Surrogate-model predictions

## tin(101) [I4₁/amd] grown on LiGa(110) [Fd3̄m]
estimated r2SCAN+rVV10 results
work of separation: 1.3 J/m²

## nickel(111) [Fm3̄m] grown on YNi₂(111) [Fd3̄m]
estimated r2SCAN+rVV10 results
work of separation: 3.7 J/m²

## carbon(0001) [P6₃/mmc] grown on K₂MgH₄(001) [I4/mmm]
estimated r2SCAN+rVV10 results
remark: this method failed a lab check: work of separation
work of separation: 0.4 J/m²

## magnesium scandium sulfide (110) [Fd3̄m] grown on AlInAs₂(100) [P4̄m2] [zincblende (110)]
estimated r2SCAN+rVV10 results
work of separation: 0.8 J/m²